Machine-learning estimates, not calculations

We ran ML-predicted r²SCAN+rVV10 on a film of Ac (100) [Fm$\bar{3}$m] on Al$_2$O$_3$ (0001) [R$\bar{3}$c] (remark: this method failed a lab check: work of separation) and found that its ideal work of separation (W$_{sep}$) is 2.02 J/m^2.
We ran ML-predicted r²SCAN+rVV10 on a film of Lu$_2$Sn$_2$O$_7$ (110) [Fd$\bar{3}$m] on ScF$_3$ (110) [Pm$\bar{3}$m] and found that its ideal work of separation (W$_{sep}$) is 1.07 J/m^2.
When Pm-3m NdB6(111) on P63/mmc Zr3Al3C5(0001) is calculated with ML-predicted r²SCAN+rVV10, the ideal work of separation (W$_{sep}$) is 2.33 J/m^2.
We ran ML-predicted r²SCAN+rVV10 on R-3c LaCuO3(01-12) on P-62m TaN(10-11) and found that its ideal work of separation (W$_{sep}$) is 4.69 J/m^2.
We ran ML-predicted r²SCAN+rVV10 on a film of LuPd (111) [Pm$\bar{3}$m] on Te$_2$O$_5$ (001) [P2$_1$] (remark: this method failed a lab check: work of separation) and found that its ideal work of separation (W$_{sep}$) is 3.22 J/m^2.
When I4/mmm Y2BiO2(001) on Fd-3m SrPd2(100) is calculated with ML-predicted r²SCAN+rVV10, the ideal work of separation (W$_{sep}$) is 2.33 J/m^2.
We ran ML-predicted r²SCAN+rVV10 on a film of DyH$_2$ (110) [Fm$\bar{3}$m] on CuInTe$_2$ (110) [I$\bar{4}$2d] (remark: this method failed a lab check: work of separation) and found that its ideal work of separation (W$_{sep}$) is 1.22 J/m^2.
When a film of Co (100) [Fm$\bar{3}$m] on NbN (10$\bar{1}$0) [P$\bar{6}$m2] is calculated with ML-predicted r²SCAN+rVV10, the ideal work of separation (W$_{sep}$) is 3.22 J/m^2.
When a film of YMg (111) [Pm$\bar{3}$m] on MoS$_2$ (0001) [R3m] is calculated with ML-predicted r²SCAN+rVV10 (remark: this method failed a lab check: work of separation), the ideal work of separation (W$_{sep}$) is 1.47 J/m^2.
We ran ML-predicted r²SCAN+rVV10 on Pbcn FeAl3Si2(100) on P-62m TaN(11-20) and found that its ideal work of separation (W$_{sep}$) is 2.11 J/m^2.
When P63/mmc Pt2B(0001) on P63/mcm Y5Si3(0001) is calculated with ML-predicted r²SCAN+rVV10, the ideal work of separation (W$_{sep}$) is 3.04 J/m^2.
We ran ML-predicted r²SCAN+rVV10 on a film of Co (100) [Fm$\bar{3}$m] on Hf (10$\bar{1}$0) [P6$_3$/mmc] and found that its ideal work of separation (W$_{sep}$) is 4.64 J/m^2.